Learned estimates of DFT results for materials that may not exist (not first-principles results):

1. Cu2Si [P-62m]: ML-DFT-r2SCAN vib. free energy (50 K) 34.6 meV/atom
2. indium nitrate (In(NO3)3) [Cc]: ML-DFT-r2SCAN vib. free energy (50 K) 105.1 meV/atom
3. Hg3ZrS2Cl6 [P21/c]: ML-r2SCAN+rVV10 vib. free energy (50 K) 27.3 meV/atom
4. LiGaO2 [Amm2]: ML-DFT-r2SCAN vib. free energy (50 K) 75.0 meV/atom
5. IrTaTi2 [R-3m]: ML-DFT-r2SCAN vib. free energy (50 K) 32.3 meV/atom
6. Sr4BiTeAsN2 [P-3m1]: ML-r2SCAN+rVV10 vib. free energy (50 K) 30.8 meV/atom
7. IMnO4P [P42/mbc]: ML-r2SCAN+U vib. free energy (50 K) 75.9 meV/atom
8. CuF12Sb2 [P-1]: ML-r2SCAN+rVV10 vib. free energy (50 K) 57.1 meV/atom